tetragonal Ta<sub>3</sub>Ni<sub>4</sub> (I4/mmm, No. 139) by ML-r2SCAN -> highest plasma frequency 4.64 eV
rhombohedral ScGe<sub>4</sub>Rh<sub>3</sub>O<sub>8</sub> (R-3m, No. 166) by ML-r2SCAN -> highest plasma frequency 3.66 eV